| Crystal | Method | Remark | Density [g/cm³] |
|---|---|---|---|
| amorphous Te0.4Se0.38Ge0.15Sn0.07 | ML-r2SCAN+rVV10 | a learned potential made the glass | 5.03 |
| amorphous S0.69Sb0.16Te0.15 | ML-r2SCAN+rVV10 | a learned potential made the glass | 3.57 |
| amorphous Hf55Sr28Zr10Si7 oxide | ML-r2SCAN+rVV10 | a learned potential made the glass | 7.03 |
| amorphous In0.52Al0.23Si0.13Sn0.12O1.62 | ML-r2SCAN+rVV10 | a learned potential made the glass | 5.53 |
| amorphous Ti0.67Ta0.17Bi0.16O2 | ML-r2SCAN+rVV10 | a learned potential made the glass | 5.71 |
| amorphous Mg0.38S0.32Te0.3 | ML-r2SCAN+rVV10 | a learned potential made the glass | 3.96 |
| amorphous tantalum gallium oxynitride (Ta0.68Ga0.32O1.781N0.266) | ML-r2SCAN+rVV10 | a learned potential made the glass | 7.23 |
| amorphous Hf0.6Si0.32Ta0.08O2.04 | ML-r2SCAN+rVV10 | a learned potential made the glass | 6.87 |
| amorphous Si0.53La0.3Mg0.17O1.68 | ML-r2SCAN+rVV10 | a learned potential made the glass | 3.97 |
| amorphous silicon aluminum oxynitride (Si0.54Al0.46O1.517N0.169) | ML-r2SCAN+rVV10 | a learned potential made the glass | 2.67 |
| amorphous Si70Ni30 oxide | ML-r2SCAN+rVV10 | a learned potential made the glass | 2.73 |
| amorphous Ca0.96Hf0.04O1.04 | ML-r2SCAN+rVV10 | a learned potential made the glass | 3.15 |
| amorphous Nb0.68Mo0.17B0.15 | ML-r2SCAN meta-GGA | a learned potential made the glass | 8.23 |
| amorphous Zr0.79La0.21O1.9 | ML-r2SCAN+rVV10 | a learned potential made the glass | 5.67 |
| amorphous Sn0.6Lu0.22Zn0.18O1.71 | ML-r2SCAN+rVV10 | a learned potential made the glass | 7.12 |
| amorphous Si90Mg10 oxynitride with 13% N | ML-r2SCAN+rVV10 | a learned potential made the glass | 2.42 |
| amorphous S0.48Ge0.29Sn0.23 | ML-r2SCAN+rVV10 | a learned potential made the glass | 4.22 |
| amorphous Zr73Ti18Sc9 oxide | ML-r2SCAN+rVV10 | a learned potential made the glass | 5.14 |
| amorphous Fe0.64Zr0.19Ni0.17 | ML-r2SCAN meta-GGA | a learned potential made the glass | 7.64 |
| amorphous InZnGaOx (In:Zn:Ga = 57:27:16) | ML-r2SCAN+rVV10 | a learned potential made the glass | 6.36 |
| amorphous Ge0.41Te0.35Sb0.16Se0.08 | ML-r2SCAN+rVV10 | a learned potential made the glass | 5.52 |
| amorphous silicon titanium niobium oxynitride (Si0.57Ti0.39Nb0.04O1.494N0.351) | ML-r2SCAN+rVV10 | a learned potential made the glass | 3.08 |
| amorphous Se0.65Si0.3As0.05 | ML-r2SCAN+rVV10 | a learned potential made the glass | 3.33 |
| amorphous Fe0.67B0.25W0.08 | ML-r2SCAN meta-GGA | a learned potential made the glass | 8.68 |